Task: estimate the ML-r2SCAN+D3 result for a-Ge0.12As0.43Sb0.19Te0.12S0.14 (remark: a learned potential made the glass).
Answer: E_form 0.03 eV/atom

Q: What does ML-r2SCAN+rVV10 give for the Ag6V2K9P3O20(1 1 0) surface (P1, triclinic)?
A: The specific surface energy is 0.50 J m⁻².

Q: What does ML-r²SCAN give for LiSiB6 (Imma, orthorhombic)?
A: The ion-clamped dielectric constant (r²SCAN) is 8.2.

Task: estimate the ML-r²SCAN result for UMgSn2O6 (P2_1/c, monoclinic) (remark: without LO-TO splitting).
Answer: top zone-centre optical mode 720 1/cm